Estimated by a model fitted to DFT

{"formula": "Mg(0001) on a BeAl₂O₄(100) (olivine type) substrate", "xc": "ML-predicted r2SCAN+rVV10", "remark": "this method failed a lab check: a work of adhesion's change between two substrates", "work of separation W_sep [J/m²]": 1.65}
{"formula": "P63/mmc ZrNi3(0001) on Im-3m Fe(100)", "xc": "ML-predicted r2SCAN+rVV10", "work of separation W_sep [J/m²]": 3.85}
{"formula": "film of hexagonal TaS₂(0001) on cubic PbSe(111)", "xc": "ML-predicted r2SCAN+rVV10", "remark": "this method failed a lab check: work of separation", "work of separation W_sep [J/m²]": 0.47}
{"formula": "Ag(001) on a GaN(101̄0) (wurtzite type) substrate", "xc": "ML-predicted r2SCAN+rVV10", "remark": "this method failed its lab check", "work of separation W_sep [J/m²]": 1.37}